Rough figures, taken from calculations and perturbed at random.

The approximate r²SCAN+rVV10 with HSE06 band edges number for the conduction band offset Ec(GaSe) − Ec(BiOI) of the 2D heterostructure GaSe/BiOI is 1.3 eV.
Property: trap level Et − Ev (−/2−); system: a nitrogen–nitrogen defect pair (N_O–N_O) in IGZO (InGaZnO4) (#10, long-range-ordered alloy); approximate r²SCAN value: 1.11 eV.
For reference, the approximate r²SCAN+rVV10 separation work for P6/mmm NbAu2(11-20) on P4mm PbTiO3(100) (remark: this method failed a lab check: work of separation) is 1.38 J/m^2.
For a carbon–carbon defect pair (C_O–C_Al) in alpha-aluminum oxide (#167) (remark: a level of C_Al–C_O may be missing), approximate HSE06 gives the trap depth Ec − Et (−/3−) as about 1.85 eV.
According to approximate r²SCAN, the 3D migration energy Em (upper bound) for diffusion of the Sc_Be-V_Be complex in wurtzite beryllium oxide (1- charge state) equals 2.70 eV.
As for a vacancy–aluminum defect pair (V_C–Al_Si) in 4H-silicon carbide, the E_bind (neutral defects, energy released on pairing) with approximate HSE06 comes out at 2.18 eV.
For diffusion of the In_Ni-V_Ni complex in nickel (Ni), we find the approximate r²SCAN E_form(vacancy) to be about 1.62 eV.
